A fitted model's guesses

We ran ML-r²SCAN on Mn₂Ta₃Ti [P4/mmm] and found that its bulk modulus K is 210 GPa.
When GeTa₃(221) [Pm3̄n] is calculated with ML-r²SCAN, the workfunction is 3.93 eV.
We ran ML-r2SCAN+rVV10 on C₄H₆O₆Zn [P2₁/c] and found that its effective mass of electrons is 4.1 m_0.
When Ag2HgGeTe3S [P1] is calculated with ML-HSE06+D3, the predicted band-gap energy is 0.90 eV.
When LaO₈P₂V [C2] is calculated with ML-r2SCAN+U, with HSE06's ε∞, the static dielectric constant is 12.3.
We ran ML-r2SCAN+rVV10 with HSE06 band edges on the cubic RbCl (110)/cubic SrO (100) heterointerface and found that its valence band offset (RbCl relative to SrO) is -2.18 eV.
When amorphous Hf–Al–In–O–N (16.6 at.% Hf, 14.4 at.% Al, 12.7 at.% In, 20.8 at.% O and 35.4 at.% N) is calculated with ML-r2SCAN+rVV10 (remark: a learned potential made the glass), the Young's modulus E is 143 GPa.
We ran ML-r²SCAN on TiPt6In [P4/mmm] and found that its plasma frequency ωp is 3.42 eV.